Rough figures, taken from calculations and perturbed at random

rutile SnO2, complex of N in place of one O atom and a Ta atom occupying a Sn site by approximate HSE06 (remark: N_O–Ta_Sn(+6) may not be converged; the host may rearrange around N_O–Ta_Sn(+6); N_O(+5) can rearrange into a lower defect; N_O(+5) may not be converged; the host may rearrange around N_O(+5)) -> binding energy at E_F = the valence band's top -0.38 eV
HfZrO4 in Pc, nearest-neighbour configuration of the C_O substitutional defect and Sr on the Hf sublattice, an ordered alloy by approximate HSE06 (remark: C_O–Sr_Hf(+4) may not be converged; the host may rearrange around C_O(+6); C_O(+6) may not be converged) -> binding energy (attraction positive) for C_O(+6) + Sr_Hf(-2) → C_O–Sr_Hf(+4) 2.49 eV
anatase TiO2, Mg on Ti's site next to Y on Ti's site by approximate HSE06 (remark: the host may rearrange around Mg_Ti–Y_Ti(0)) -> binding energy (positive if they attract) (between neutral defects) 1.33 eV
hafnon (HfSiO4), Ti_Hf-Y_Hf pair by approximate HSE06 -> thermodynamic charge transition level (0/-1) from the valence band 0.54 eV
4H-SiC, Al at a Si site paired with a Sc atom occupying a Si site by approximate HSE06 -> -1/-2 transition level relative to the CBM (downward) 1.79 eV
quartz (SiO2) in P3221, carbon on the silicon site paired with a fluorine atom at an interstitial site by approximate HSE06 (remark: C_Si–F_i(+1) can rearrange into a lower defect; C_Si–F_i can rearrange into a lower defect; F_i(+1) can rearrange into a lower defect; F_i can rearrange into a lower defect) -> charge-conserving binding energy for C_Si(0) + F_i(+1) → C_Si–F_i(+1) 2.03 eV
wurtzite GaN, F_i-F_i pair by approximate HSE06 -> -1/-2 level, VBM-referenced 2.33 eV
β-Ga2O3, F_O-F_O complex by approximate HSE06 (remark: at or just beyond a band edge in HSE06) -> ε(+2/0) referenced to the valence band edge 3.92 eV
monoclinic HfO2, Sr_Hf-V_O pair by approximate HSE06 -> defect-pair binding energy for Sr_Hf(-2) + v_O(+1) → Sr_Hf–v_O(-1) 1.3 eV
zinc-blende BAs, V_As-V_B complex by approximate HSE06 (remark: v_As–v_B can rearrange into a lower defect; v_As(-1) can rearrange into a lower defect) -> equilibrium binding energy at the conduction band's bottom 1.31 eV
BN in F-43m, interstitial La atom in charge state +3, zinc-blende by approximate HSE06 (remark: In r2SCAN a form with the displaced host atom further from the guest, or the host further rearranged, lies up to 1.0 eV below the lowest compact form) -> migration energy (in all three dimensions) 3.85 eV
In0.5Ga0.5As, with In and Ga in alternate (001) planes (the real alloy is mostly random), Zn_Ga-V_In pair by approximate HSE06 (remark: Zn_Ga–v_In(0) can rearrange into a lower defect; the host may rearrange around Zn_Ga–v_In(0); v_In can rearrange into a lower defect) -> E_B (neutral) 0.89 eV
diamond, N at a site normally held by C and P on the C sublattice side by side by approximate HSE06 -> binding energy (positive if they attract) (N_C(0) + P_C(+1) → N_C–P_C(+1)) 0.56 eV
baddeleyite (ZrO2), F_i defect and Ge on the Zr sublattice on neighbouring sites by approximate HSE06 (remark: Ge_Zr–F_i can rearrange into a lower defect) -> position of the -1/-3 level above the VBM 3.79 eV
silicon, gallium at a silicon site next to indium at a silicon site by approximate HSE06 -> binding energy associated with Ga_Si(-1) + In_Si(-1) → Ga_Si–In_Si(-2) -0.59 eV
bixbyite Y2O3, N on the O site paired with a missing Y atom by approximate HSE06 -> +1/0 ionization level above the VBM 2.54 eV
zinc-blende SiGe in F-43m, nearest-neighbour configuration of substitutional Ga on the Si site and Ga occupying one Si site, an ordered alloy by approximate HSE06 -> reaction energy gain for Ga_Si(-1) + Ga_Si(-1) + h⁺ → Ga_Si–Ga_Si(-1) -0.07 eV
bcc W, Al substituting W and migrating via a W vacancy by approximate r2SCAN -> migration barrier (in all three dimensions) 1.89 eV
ZB InP, Be_In-Mg_In pair by approximate HSE06 -> E_B (neutral) 0.63 eV
α-Al2O3 in R-3c, Y substituting for Al as a nearest neighbour of C on the Al sublattice by approximate HSE06 (remark: C_Al–Y_Al(-3) can rearrange into a lower defect; C_Al–Y_Al(-3) is lower with its parts further apart; C_Al–Y_Al(-3) has rearranged away from the named sites; the host may rearrange around C_Al(-3)) -> binding energy (attraction positive) for C_Al(-3) + Y_Al(0) → C_Al–Y_Al(-3) 0.78 eV
wurtzite AlN in P63mc, Ca_Al-V_N complex by approximate HSE06 -> (+1/0) level measured from the valence band maximum 2.11 eV
rutile GeO2, nearest-neighbor pair of a missing O atom and substitutional Si on the Ge sublattice by approximate HSE06 -> binding energy when E_F lies at the valence band's top 0.22 eV
Si2N2O in Cmc21, V_O-V_Si pair by approximate HSE06 (remark: v_O–v_Si(-3) may not be converged; v_Si(-3) may not be converged; v_Si can rearrange into a lower defect) -> fixed-charge binding energy for v_O(0) + v_Si(-3) → v_O–v_Si(-3) 2.81 eV
β-Si3N4 in P63/m, B on Si's site next to P on Si's site by approximate HSE06 (remark: some electrons of B_Si–P_Si(-4) may be the host's own; B_Si–P_Si(-4) may not be converged; some electrons of P_Si(-3) may be the host's own) -> binding energy with the Fermi level at the conduction band's bottom -1.47 eV
crystalline InGaZnO4, with Ga and Zn ordered in rows, nearest-neighbor pair of zinc in place of one gallium atom and a N_O substitution by approximate HSE06 (remark: the host may rearrange around N_O–Zn_Ga(+2)) -> energy of the +2/-1 transition below the conduction band bottom 1.63 eV
wurtzite BeO, vacancy on the O site by approximate HSE06 -> thermodynamic charge transition level (+1/0) from the valence band 3.23 eV
alpha-SnO in P4/nmm, F on O's site next to Ga on Sn's site by approximate HSE06 -> fixed-charge binding energy (q = +2) 0.42 eV
Ir in Fm-3m, Pd_Ir–V_Ir complex, fcc by approximate r2SCAN -> migration enthalpy (in all three dimensions) 2.77 eV
wurtzite ZnO, N atom occupying an O site next to Na at a Zn site by approximate HSE06 (remark: N_O–Na_Zn(+4) may not be converged; the host may rearrange around N_O(+3); a level of Na_Zn may be missing) -> pair binding energy (N_O(+3) + Na_Zn(-1) + 2 h⁺ → N_O–Na_Zn(+4)) 3.63 eV
rock-salt MgO, single F atom replacing O immediately neighbouring the Ga_Mg substitutional defect by approximate HSE06 -> thermodynamic charge transition level (+2/0) from the valence band 4.47 eV
rhombohedral LaAlO3, Mg_Al-N_O pair by approximate HSE06 -> transition level above valence band (-1/-2) 2.24 eV
YOF, Mo_int [+2], rhombohedral by approximate r2SCAN (remark: In r2SCAN the search met a form with two or more host atoms on other elements' sites, 3.9 eV under the path's top; The program warned of excitonic_instability at the lowest form or on the highest hop, so an electronic state may not be the lowest) -> long-range migration barrier (within the (0 0 1) plane) 4.92 eV